Machine-learning estimates, not calculations

formula  case  theory  binding energy when E_F lies at the valence band's top [eV]
crystalline InGaZnO4, with Ga and Zn ordered in rows  P_Zn-F_i pair  ML-predicted HSE06  -0.06